Estimates, from a fitted model

For each compound: ML-estimated enthalpy of formation from the elements [eV/at.]; ML-estimated average atomic volume [Å³ per atom]
Ta$_3$Ga | -0.17, 17.20
BAg$_3$Se$_4$ | -0.12, 22.3
SrMnIrS$_6$ | -0.89, 20.5
FeGaGe | -0.14, 14.41
Fe$_3$W (Pmmn) | 0.04, 12.19
Ag$_2$OsO$_3$ | -0.66, 13.09
Ba$_3$N$_2$ | -0.67, 27.6
Cd$_{0.2}$Er$_{0.024}$F$_{2.8}$ (Fm$\bar{3}$m) | -0.70, 15.61
Sb$_{0.02}$Cr$_{0.98}$Br$_3$ (R$\bar{3}$) | -1.01, 26.3
Rb$_2$Br$_2$S$_{6.95}$O$_{0.05}$ | -0.63, 29.5
Mg(NO$_3$)$_2$ | -0.97, 12.01
BaHoMo2O8 | -2.76, 15.00
Al3Co (P42/mnm) | -0.41, 14.48
Nb4Sb3 | -0.35, 20.8
Na$_{14}$Ti$_3$Fe$_2$O$_{15}$ | -2.18, 13.07
Y2Zr2SiO9 | -3.75, 12.15